None of the values below was calculated or measured; each is a machine-learned estimate of what the named method would yield. Some random noise has been added.

The entry for F occupying one Ge site in the first coordination shell of one Sb atom in place of a host Ge atom in Ge records the ML-predicted HSE06 binding energy (neutral pair relative to its separate neutral parts, positive if bound) as about 1.1 eV.
As for a complex of a single Nb interstitial and substitutional F on the O site at nearest-neighbour separation in InGaZnO4, the neutral-pair binding energy (positive when the pair is more stable than its separate neutral parts) with ML-predicted HSE06 comes out at -0.7 eV.
For a system consisting of Si on the Ge sublattice at the interface of ZrSi (FeB type) on Ge(110) (remark: an idealized interface), the ML-predicted r2SCAN interfacial dopant segregation energy is -0.2 eV.
For a system consisting of interstitial Sc in the interfacial region of HfGe/Si(111) (remark: an idealized interface), the ML-predicted r2SCAN interfacial segregation energy (energy at the preferred interface site, taking the semiconductor interior as zero) is about -1.14 eV.
For the Cu_i defect at the interface of Si(001) with an overlayer of Eu (bcc) (remark: an idealized interface), the ML-predicted r2SCAN bulk-to-interface segregation energy is -3.4 eV.
ML-predicted HSE06 puts the binding energy for the 1NN complex of the Ti-on-Mo substitution with an adsorbed Fe atom in monolayer MoSe2 (remark: all defects neutral) at 2.0 eV.
For the defect-defect binding energy for MoS2 (P63/mmc) containing substitutional F on the S site and Te occupying one S site as nearest neighbours (remark: all defects neutral), the ML-predicted HSE06 value is -0.05 eV.
Evaluating the energy of segregation (dopant at the optimal interface site minus dopant in the semiconductor) for one Ga atom in place of a host Si atom at the Si(110) face beneath a layer of Er (hcp) (remark: an idealized interface) with ML-predicted r2SCAN gives about -0.8 eV.
Turning to Pb(001) on MnP-type NiSi(011) with S at a dose of 2.5e14 cm^-2 trapped beneath the film (remark: not checked against measurements), the ML-predicted r2SCAN relaxed separation work (lower of the values for leaving the impurity on the film or on the substrate) amounts to about 0.8 J/m2.
Result for Cu(001) deposited over S at a dose of 2.7e14 cm^-2 on YOF(0001) (rhombohedral oxyfluoride structure) (remark: not checked against measurements), ML-predicted r2SCAN level, relaxed work of separation (cost per unit area of detaching the film, with the impurity on the more favourable face): 0.15 J/m2.
Modelling Li at an interstitial site adjacent to W at an interstitial site in SiGe (F-43m) with ML-predicted HSE06, one finds that the binding energy (energy released when two neutral defects form a neutral pair) is 0.4 eV.
Our ML-predicted r2SCAN estimate of the relaxed work of separation (impurity left on the energetically preferred surface) for a film of Cd(0001) on baddeleyite-type ZrO2(111) with O at a dose of 9.4e14 cm^-2 at the interface (remark: not checked against measurements) is 0.3 J/m2.
Within the ML-predicted r2SCAN approximation, the work of separation (relaxed separated slabs minus the joined interface, per unit area, with the impurity on its preferred side) for the Pt(111)/rock salt-type VN(001) stack with 11.9 N atoms per square nanometre between the layers (remark: not checked against measurements) takes the value 0.3 J/m².
Q: What is the ML-predicted HSE06 defect-pair binding energy for the nearest-neighbour pair of Be substituting for Ti and an empty Sr lattice site in SrTiO3 (I4/mcm) (remark: all defects neutral)? A: about -1.1 eV.
We report the ML-predicted r2SCAN relaxed work of adhesion for the interface between In(101) and Al-ended γ-LiAlO2-type LiAlO2(101) containing 9.6e14 Si atoms per square centimetre (remark: not checked against measurements) as about 1.0 J/m².
At the ML-predicted r2SCAN level, the relaxed work of separation (cost per unit area of detaching the film, with the impurity on the more favourable face) for Ba(110) in contact with Ta2C(01-11) (anti-CdI2 structure) across an interface containing an amount of Cl equivalent to 2.00 ML (remark: not checked against measurements) is about 0.33 J/m2.
The energy of segregation (dopant at the optimal interface site minus dopant in the semiconductor) obtained with ML-predicted r2SCAN for the amorphous Al0.8Y0.2O1.5/Ge(001) interface with N on a host lattice site (remark: an idealized interface; a learned potential made the glass) is about -1.7 eV.
For the bulk-to-interface transfer energy (dopant energy at the best interface site minus that in the semiconductor) for interstitial B at the Ge(001) face beneath a layer of amorphous Tm0.9Zn0.1O1.45 (remark: an idealized interface; a learned potential made the glass), the ML-predicted r2SCAN value is about -7.0 eV.
